Properties predicted by machine learning:

We ran ML-DFT-r2SCAN on the (10-12) surface of La2AlSiO2 (space group P63/mmc) and found that its workfunction is 2.84 eV.

We ran ML-DFT-r2SCAN on GaSr2Mg4Li(211) surface (space group I4/mcm) and found that its workfunction is 2.98 eV.

We ran ML-DFT-r2SCAN on the (112) surface of Ca8Mg2Ti3Ga6Au3 (space group P4/nmm) and found that its workfunction is 3.07 eV.

When Ni2YB2N(101) surface (space group I4/mmm) is calculated with ML-DFT-r2SCAN, the workfunction is 2.72 eV.

We ran ML-r2SCAN+rVV10 on Bi4Au4Ca(100) surface (space group I4/m) and found that its workfunction is 4.12 eV.

We ran ML-DFT-r2SCAN on Ti5KSe8(010) surface (space group C2/m) and found that its workfunction is 4.27 eV.

We ran ML-r2SCAN+rVV10 on W2Y6N(101) surface (space group C2/m) and found that its workfunction is 3.29 eV.

We ran ML-DFT-r2SCAN on the (211) surface of ZrZn (space group Pm-3m) and found that its workfunction is 3.78 eV.

We ran ML-DFT-r2SCAN on Al4CuAs2(0001) surface (space group R-3m) and found that its workfunction is 4.21 eV.

We ran ML-DFT-PBEsol on ordered BaIn0.5Al0.5(110) surface (space group Fm-3m) and found that its workfunction is 2.73 eV.

We ran ML-DFT-r2SCAN on Gd4Al3SiOs2(20-1) surface (space group C2/m) and found that its workfunction is 3.02 eV.

When ε-Fe2N-type vanadium hemicarbide(11-22) surface is calculated with ML-DFT-r2SCAN, the workfunction is 3.72 eV.